Predictions of a model fitted to DFT for known or invented materials

When trigonal Mg3Ti3Ge2Pt (P-3m1, #164) is calculated with ML-r²SCAN, the lowest plasmon excitation energy is 16.2 eV. When triclinic AuRh6Ga (P-1, #2) is calculated with ML-r²SCAN, the lowest plasmon excitation energy is 19.8 eV.